Every entry in this file is a machine-learned estimate of what the listed functional would return, not a calculated or measured result. Some random noise has been added.

The association energy (neutral pair from neutral constituents, positive means attraction) that ML-HSE06 assigns to a complex of Cd-site Ga and an Ag interstitial defect (Ga_Cd–Ag_i) in cadmium(II) telluride is about 0.19 eV.
The ML-HSE06 functional places the binding energy (positive if they attract) (between neutral defects) for a defect pair of a Si-on-O substitution and a Zr interstitial in corundum (Al₂O₃) at 5.8 eV.
In the ML-HSE06 description of a nearest-neighbor Zr_Zn–Ni_i pair in ZnTe, the binding energy of the complex (positive if bound) for neutral defects is about 1.34 eV.
As for N on O's site next to Pt on Ge's site in rutile GeO2 (P42/mnm), the association energy (positive means attraction) for neutral defects with ML-HSE06 comes out at 1.26 eV.
For the vacancy–Te complex (V_{Mo}–Te_{S}) in 2H-molybdenum(IV) sulfide (P63/mmc, No. 194), we find the ML-HSE06 pair binding energy (isolated defects minus complex) for neutral defects to be 0.64 eV.
The entry for gold incorporated on the gallium sublattice paired with an interstitial niobium atom (Au_Ga–Nbᵢ) in zinc-blende GaAs records the ML-HSE06 pairing energy (neutral defects, positive = bound) as about 2.1 eV.
Method: ML-HSE06; property: binding energy (positive if they attract) (between neutral defects); structure: silver replacing titanium adjacent to sulfur replacing oxygen in anatase (TiO₂); value: about 1.7 eV.
Evaluating the binding energy (neutral pair from neutral constituents, isolated defects minus complex) for a nearest-neighbor Ru_{Cd}–Co_{i} pair in cubic CdTe with ML-HSE06 gives 1.0 eV.
Turning to 1L MoS2 with the chlorine adatom sitting right next to a single ruthenium adatom, the ML-HSE06 association energy (energy released on pairing, with all species neutral) amounts to about 3.5 eV.
This section concerns the carbon–bromine complex (CO–BrO) in α-tin(II) oxide, whose complex binding energy (neutral defects, isolated defects minus complex) in ML-HSE06 is about 1.19 eV.
According to ML-HSE06, the pair binding energy (neutral defects, isolated defects minus complex) for the hydrogen–lithium complex (H$_\text{i}$–Li$_\text{i}$) in ZnTe equals 1.3 eV.
If you need the binding energy for neutral pair from neutral constituents (positive means attraction) for the Sr_{Sn}–V_{Sn} pair in tetragonal stannous oxide, ML-HSE06 gives 0.6 eV.
